Machine-learning estimates, not calculations

1. Co(0001) on MgSiN2(100) (β-NaFeO2 structure): surrogate r2SCAN+rVV10 (remark: this method failed its lab check) ideal work of separation 2.37 J/m²
2. ZrTe(10-11)/ScAlN2(100) [wurtzite (11-20)]: surrogate r2SCAN+rVV10 (remark: this method failed a lab check: work of separation) ideal work of separation 1.91 J/m²
3. In(110)/TaNi2(001): surrogate r2SCAN+rVV10 ideal work of separation 2.93 J/m²
4. Ta2N(10-10)/Y2C(10-14): surrogate r2SCAN+rVV10 ideal work of separation 2.53 J/m²
5. NbRu(111)/Ag(111): surrogate r2SCAN+rVV10 ideal work of separation 2.88 J/m²
6. KNbO3(010)/ZrGeTe4(010): surrogate r2SCAN+rVV10 ideal work of separation 0.37 J/m²
7. Ni2B(110)/PdCoO2(01-15): surrogate r2SCAN+rVV10 ideal work of separation 3.53 J/m²
8. Cu3Au(111)/YB12(111): surrogate r2SCAN+rVV10 ideal work of separation 3.82 J/m²
9. ThS2(001)/AgYTe2(101): surrogate r2SCAN+rVV10 ideal work of separation 1.08 J/m²
10. SrNb4O6(001)/Cr(110): surrogate r2SCAN+rVV10 ideal work of separation 1.94 J/m²
11. Cmc21 Bi2GeO5(100) on I4mm BaSrTi2O6(100) [perovskite (110)]: surrogate r2SCAN+rVV10 ideal work of separation 1.63 J/m²
12. Nb5Si3(101)/Hf3Si2(110): surrogate r2SCAN+rVV10 ideal work of separation 4.53 J/m²
13. CaWO4(101)/AlTaO4(010): surrogate r2SCAN+rVV10 ideal work of separation 1.14 J/m²
14. PtSe2(0001)/monoclinic MoO2(010): surrogate r2SCAN+rVV10 ideal work of separation 0.31 J/m²
15. Ta2Se(001)/Pt(110): surrogate r2SCAN+rVV10 ideal work of separation 1.67 J/m²
16. PtSe2(0001)/Y3TaO7(110): surrogate r2SCAN+rVV10 (remark: this method failed a lab check: work of separation) ideal work of separation 0.53 J/m²
17. Sr(111) on Mo2N(100) (anti-anatase structure): surrogate r2SCAN+rVV10 (remark: this method has passed no lab check, and failed one on pairs that react) ideal work of separation 1.76 J/m²
18. Ag(100)/orthorhombic CsPbBr3(010): surrogate r2SCAN+rVV10 (remark: this method failed a lab check: work of separation) ideal work of separation 0.66 J/m²
19. I4/m Ti4O5(101) on R-3m Ba2NF(0001): surrogate r2SCAN+rVV10 (remark: this method failed a lab check: work of separation) ideal work of separation 1.49 J/m²
20. Ti3Al(0001)/CoSi2(111): surrogate r2SCAN+rVV10 ideal work of separation 3.99 J/m²
21. TiO(20-1)/Tc(10-11): surrogate r2SCAN+rVV10 ideal work of separation 3.62 J/m²
22. Ru7B3(0001)/YSi(010): surrogate r2SCAN+rVV10 ideal work of separation 3.37 J/m²
23. HfC(100)/Y2C3(100): surrogate r2SCAN+rVV10 ideal work of separation 1.67 J/m²
24. KrF2(101)/c-BN(110): surrogate r2SCAN+rVV10 ideal work of separation 2.22 J/m²